β-Al0.5In0.5ScO3/β-AlIn0.5Ga0.5O3 on β-Ga2O3(010) / an ML model of a dielectric-dependent hybrid+SOC (remark: this method failed a lab check) / hole barrier from the first layer into the second layer: 0.15 eV
KMgH$_{3}$(110) (Pm$\bar{3}$m) grown on Si$_{3}$N$_{4}$(10$\bar{1}$0) (P31c) / ML-r²SCAN+rVV10 (remark: this method failed a lab check) / interfacial work of separation: 2.63 J/m^2
Hg$_{3}$BeTe$_{4}$ (I$\bar{4}$2m), neutral Te vacancy, Te-rich / ML-r²SCAN+rVV10 / defect formation enthalpy ΔH$_{f}$: 1.52 eV
CuBa(SeO$_{3}$)$_{2}$ (P2$_{1}$/c) / ML-r²SCAN+U / heat of formation: -1.53 eV/atom
CdAl2GeP4 (I-42m) / ML-r2SCAN meta-GGA / ion-clamped dielectric constant (r²SCAN): 8.9
Al$_{8}$InH$_{26}$C$_{14}$NO$_{8}$ (P2$_{1}$/c) / ML-HSE06 hybrid DFT / estimated VBM–CBM gap: 4.52 eV
Sc5Se7 (C2/m) / ML-r²SCAN+rVV10 / estimated VBM–CBM gap: 0.00 eV
ordered ZnTe$_{0.75}$Se$_{0.25}$ (P$\bar{4}$m2) / ML-HSE06 hybrid DFT / electronic dielectric constant: 7.04
bilayer SiSe / ML-r²SCAN+rVV10 (remark: this method failed a lab check) / work of adhesion: 0.292 J/m^2
Ga$_{5}$C$_{3}$N (P6$_{3}$mc) / ML-r2SCAN meta-GGA / electron effective mass m*: 0.245 mₑ
MgScS2F (P4/mmm) / ML-r2SCAN meta-GGA / low-frequency dielectric constant: 23.6
a-In$_{0.42}$Te$_{0.3}$Si$_{0.2}$Ge$_{0.08}$ / ML-r²SCAN+rVV10 (remark: a learned potential made the glass) / mass density: 5.61 g/cm^3